Surrogate-model predictions

formula & system & functional & binding energy (positive if they attract) (between neutral defects) [eV] \\
\hline
monoclinic ZrO$_{2}$ & Co–In defect pair (Co$_\text{i}$–In$_\text{Zr}$) & surrogate HSE06 & 3.86 \\